Estimates from a network trained on simulations for known or invented materials:

Cu2S (space group P43212), Mg on Cu's site, in the growth that favours it most
functional: ML-r2SCAN with HSE06 band edges
remark: further charges may be stable
defect formation energy at mid-gap: 1.4 eV

CdZn2Se3 (space group Cc), Ge substituting for Se (Ge_Se)
functional: an ML model of the study of a defect (r2SCAN+rVV10, against HSE06's band edges, with one trapped carrier's self-interaction removed)
remark: further charges may be stable
defect formation energy at mid-gap under the most favorable growth conditions: 2.2 eV

Bi14Mo5O36 (space group C2), interstitial B, in the growth that favours it most
functional: ML-r2SCAN with HSE06 band edges
remark: further charges may be stable
defect formation energy at mid-gap: 0.4 eV

Tl3VAs2H6O12 (space group P21), Tl vacancy, in the growth that favours it most
functional: ML-r2SCAN with HSE06 band edges
remark: further charges may be stable
defect formation energy at mid-gap: 0.5 eV